Rough figures, taken from calculations and perturbed at random.

This section concerns the carbon dopant replacing silicon at film site 12, next to 8 Ti and 1 Si atoms, in sample 18 of an amorphous Ti0.50Si0.50 contact to silicon, whose electron barrier height shift in approximate r2SCAN (Ansatz, on VASP's structure, k points: 4) is about 0.10 eV.
The predicted electron barrier height shift for substitutional In at Ge site 15, coordinated by 5 Ti, 2 Ge and 2 Si, on the film side of the a-Ti0.50(Si,Ge)0.50/Si0.5Ge0.5 interface (wide sample 4), using approximate HSE06 (VASP, unrelaxed, spin orbit: False), is 0.12 eV.
Evaluating the electron barrier height shift for the Sn-on-Si defect in atomic layer 2 (site 1, next to 4 Si atoms) of the Si/amorphous Mo0.33Si0.67 junction, sample 3 with approximate HSE06 with spin–orbit coupling gives -0.10 eV.
Result for In for Si in plane 3 (site 1, with 4 Si as neighbours) at a contact of amorphous Ti0.33Si0.67 on Si, sample 4, approximate r2SCAN (VASP, relaxed) level, electron barrier height shift: 0.5 eV.
For the electron barrier height shift for S substituting for Si in plane 1 (site 3, 2 Ti, 2 Ge and 1 Si neighbors) of the amorphous Ti0.50(Si,Ge)0.50/Si0.5Ge0.5 interface (wide sample 3), the approximate HSE06 with spin–orbit coupling value is -0.1 eV.
Result for the Ga-on-Si defect in atomic layer 3 (site 2, next to 4 Si atoms) of the Si/amorphous Ti0.50Si0.50 junction, sample 1, approximate r2SCAN (Ansatz, unrelaxed, k points: 2) level, electron barrier height shift: about 0.38 eV.
With approximate r2SCAN (VASP, relaxed), the electron barrier height shift for Se for Si in the film (site 2, with 4 Ti, 2 Ge and 1 Si as neighbours) at a contact of amorphous Ti0.50(Si,Ge)0.50 on Si0.5Ge0.5, sample 21 is 0.10 eV.
Note on sample 2 of Si0.5Ge0.5 contacted by amorphous Ti0.50(Si,Ge)0.50 with the Si atom at site 1 of plane 4 (adjacent to 1 Ge and 3 Si) replaced by Sb: electron barrier height shift with approximate r2SCAN (VASP, relaxed, spin orbit: False) is -0.39 eV.
